Surrogate-model predictions

Within surrogate HSE06, As on Si's site next to interstitial Co in silicon is found to have a binding energy associated with As_Si(+1) + Co_i(+1) → As_Si–Co_i(+2) of -0.51 eV. A complex of a Ba_Zr substitution and a H_i interstitial in monoclinic ZrO2 was studied in ML-HSE06 (remark: shallow levels aren't counted), where its thermodynamic charge transition level (-1/-3) from the valence band equals 4.29 eV. Within surrogate HSE06, scandium replacing an aluminum atom beside beryllium at an aluminum site in wurtzite AlN (P63mc) is found to have a binding energy (positive if they attract) (Fermi level at the conduction band's bottom) of 0.1 eV. The Mo_Ga-H_i pair in CuAu-type InGaAs2 (an ordered alloy) was studied in surrogate HSE06 (remark: shallow levels aren't counted), where its thermodynamic charge transition level (+2/+1) from the valence band equals 0.1 eV. Within surrogate r2SCAN, vacancy-mediated Mg_Ag (V_Ag partner) in Ag (fcc) is found to have an energy barrier for diffusion (excluding formation) of 0.59 eV. Within estimated HSE06, Be at a site normally held by Zn in the first coordination shell of Cu at a site normally held by Zn in wurtzite ZnO is found to have a binding energy (positive if they attract) (Be_Zn(0) + Cu_Zn(0) → Be_Zn–Cu_Zn(0)) of 0.12 eV. Within surrogate HSE06, Lu on Hf's site next to Si on Hf's site in polar orthorhombic HfO2 is found to have a binding energy with the Fermi level at the conduction band's bottom of -0.1 eV. Within ML-HSE06, a P_C substitution paired with Sc on the C site in C (Fd-3m) is found to have a binding energy associated with P_C(+1) + Sc_C(0) → P_C–Sc_C(+1) of -0.29 eV.